compound  space group  system  method  remark  result
ZrCuAl  P6_3mc  -  ML-DFT (r2SCAN)  -  predicted band-gap energy 0.00 eV
CaFe  Pm-3m  -  ML-DFT (r2SCAN)  -  predicted band-gap energy 0.00 eV
Na3NdSc5P3  Pmmm  -  ML-DFT (r2SCAN)  -  electrical resistivity at 300 K 42.8 μΩ·cm
film of crystalline Al3ScN4 on a-Al2O3  -  -  ML-DFT (r2SCAN)  a learned potential made the glass  unrelaxed work of adhesion 2.39 J m⁻²
Na3AlH6  R-3  (12-32) surface  ML-DFT (r2SCAN)  -  E_surf 0.43 J m⁻²
diamond(111)–ScAu interface  -  -  ML-r2SCAN with HSE06 band edges  this method failed a lab check  ΦBn 4.18 eV
alpha-Ta  -  hafnium dissolved at low concentration  ML-DFT (r2SCAN)  -  solution energy referenced to the solute's elemental chemical potential 0.50 eV
Mn(OH)Br  Pnma  -  ML-r2SCAN+U+rVV10  -  CBM effective mass 0.37 mₑ
Sc5GeBi4  I4/m  (100) surface  ML-BEEF-vdW, on RPBE's structures  -  ΔE_ads of H* (DFT, BEEF-vdW) 0.27 eV
CaCrIrO6  P-31c  -  ML-DFT (r2SCAN)  -  ΔHf -1.82 eV atom⁻¹
(0001)-oriented TiSe2 surface  P6_3/mmc  -  ML-rev-vdW-DF2  -  workfunction 5.69 eV
amorphous B42Mo32Si26 oxynitride with 32% N  -  -  ML-r2SCAN with HSE06's shift  a learned potential made the glass; this method failed a lab check  predicted Eg (Tauc) 3.50 eV
4H-SiC covered by a-Sc0.7Ta0.3O1.8  -  -  ML-r2SCAN with hybrid band edges  a learned potential made the glass; this method failed a lab check  conduction band step from 4H-SiC to Sc0.7Ta0.3O1.8 0.48 eV
non-crystalline Ti13.9Si13.6Zr7.3O56.8N8.5  -  -  ML-r2SCAN with HSE06's shift  a learned potential made the glass; this method failed a lab check  predicted Eg (Tauc) 3.81 eV
(001)-oriented BaPdGa surface  P4/nmm  -  ML-DFT (r2SCAN)  -  workfunction 2.08 eV
Ac12HfZrSb10  P-1  -  ML-DFT (r2SCAN)  -  electrical resistivity at 300 K 99 μΩ·cm